Output of a DFT surrogate (not simulated directly).

ML-r²SCAN+U and HSE06 run on triclinic ZrFeF₆ (space group P1̄) finished: static εr = 6.21
ML-r²SCAN+rVV10 with HSE06 band edges run on Pt(111)–antimonene monolayer interface (remark: this method failed a lab check) finished: n-SBH = 0.98 eV
ML-r²SCAN+U run on triclinic Ti₅Cr₇O₅₂As₈ (space group P1̄) finished: bulk modulus = 29.9 GPa
ML-r2SCAN run on amorphous Si37Al36Sc18La9 oxynitride with 11% N (remark: a learned potential made the glass) finished: estimated band gap including tail states = 3.57 eV